Values estimated by a neural network (not first-principles results)

When a (130) slab of GaTi₃P (space group Cmcm) is calculated with ML-r²SCAN, the fluorine adsorption energy calculated with the r²SCAN functional is -2.67 eV.